Estimates, from a fitted model

For each compound: ML-estimated volume per atom [Å³]; ML-estimated polycrystalline bulk modulus [GPa]; ML-estimated formation enthalpy [eV/atom]
O9Ta3Y = 12.1, 170, -3.3
CsSiDyO4 = 16.1, 76, -3.3
TmCoSi = 16.2, 120, -0.77
GdPRh = 18.3, 130, -1.3
C5H13Se2N2Cl = 10.7, 13, -0.11
Pd3Si = 14.0, 180, -0.62
H4Mo3O15Rb3V = 14.9, 28, -1.9
GaW = 15.2, 210, -0.03
Fe3H16C4N4O4 = 9.1, 22, -0.54
Be0.4Cd0.6Te = 28, 49, -0.47
IrScSi = 15.7, 180, -1.2
Rb2LiTe2As4 = 32, 17, -0.59
H2TiCO3SeF3 = 13.1, 18, -1.8
Cd0.99Co0.01Ga2O4 = 11.3, 190, -2.0
Fe2Li3Mo5O16 = 11.1, 120, -2.1
BeNb3O9Rb = 14.3, 90, -2.8